Estimated by a model fitted to DFT

crystal  symmetry  case  theory  remark  result
C  Fd-3m  Si on C's site next to Sn on C's site  ML-estimated hybrid DFT (HSE06)  shallow levels aren't counted  transition level below conduction band (+1/0) 4.12 eV
alpha-quartz SiO2  P3221  Cu on Si's site next to interstitial Cu  ML-hybrid DFT (HSE06)  shallow levels aren't counted  transition level below conduction band (-2/-4) 0.11 eV
monoclinic gallium oxide  -  vanadium interstitial defect paired with a vacant gallium site  surrogate hybrid DFT (HSE06)  shallow levels aren't counted  transition level below conduction band (0/-1) 1.48 eV
cubic scandium oxide  Ia-3  iodine-for-oxygen substitution paired with a gallium-for-scandium substitution  ML-predicted hybrid DFT (HSE06)  shallow levels aren't counted  transition level below conduction band (+3/+1) 5.01 eV
alpha-alumina  -  potassium interstitial defect paired with a silicon-for-aluminum substitution  estimated hybrid DFT (HSE06)  shallow levels aren't counted  transition level below conduction band (+2/0) 1.92 eV
tetragonal zirconium silicate  I41/amd  fluorine-for-oxygen substitution paired with a cadmium-for-silicon substitution  ML-predicted hybrid DFT (HSE06)  shallow levels aren't counted  transition level below conduction band (-1/-3) 0.24 eV
gallium arsenide  -  iron interstitial defect paired with a carbon interstitial defect  ML-predicted hybrid DFT (HSE06)  shallow levels aren't counted  transition level below conduction band (0/-1) 0.17 eV
rutile TiO2  P42/mnm  interstitial Be next to interstitial Be  ML-predicted hybrid DFT (HSE06)  shallow levels aren't counted  transition level below conduction band (+4/+2) 0.36 eV
wurtzite beryllium oxide  P63mc  titanium-for-beryllium substitution paired with a bromine-for-oxygen substitution  ML-estimated hybrid DFT (HSE06)  shallow levels aren't counted  transition level below conduction band (-2/-3) 0.44 eV
diamond-cubic Ge  Fd-3m  vanadium (V, which isn't a vacancy) on Ge's site next to interstitial vanadium (V, which isn't a vacancy)  ML-hybrid DFT (HSE06)  shallow levels aren't counted  transition level below conduction band (+1/0) 0.36 eV
monoclinic hafnium oxide  -  iron-for-hafnium substitution paired with a carbon-for-oxygen substitution  ML-estimated hybrid DFT (HSE06)  shallow levels aren't counted  transition level below conduction band (+5/+4) 4.04 eV
zinc oxide  -  carbon interstitial defect paired with a hafnium-for-zinc substitution  ML-hybrid DFT (HSE06)  shallow levels aren't counted  transition level below conduction band (+4/+3) 2.35 eV
zinc telluride  -  fluorine interstitial defect paired with a fluorine-for-tellurium substitution  ML-estimated hybrid DFT (HSE06)  shallow levels aren't counted  transition level below conduction band (0/-2) 0.24 eV
molybdenite (molybdenum disulfide)  P63/mmc  yttrium-for-molybdenum substitution paired with a niobium-for-molybdenum substitution  surrogate hybrid DFT (HSE06)  shallow levels aren't counted  transition level below conduction band (-2/-3) 0.4 eV
CuAu-I ordered InGaAs2  P-4m2  Hf on Ga's site next to a vacancy of Ga, an ordered alloy  surrogate hybrid DFT (HSE06)  shallow levels aren't counted  transition level below conduction band (0/-1) 0.56 eV
zinc-blende ZnS  -  phosphorus-for-sulfur substitution paired with a sodium-for-zinc substitution  ML-hybrid DFT (HSE06)  shallow levels aren't counted  transition level below conduction band (0/-1) 2.23 eV